Neural-network predictions for possibly hypothetical materials (not simulated directly)

[ML-r²SCAN] YRhCd2 in Cmcm, (130) facet: work function = 3.7 eV
[ML-r2SCAN+D4] Mn in Pnma, (011) surface: work function = 4.0 eV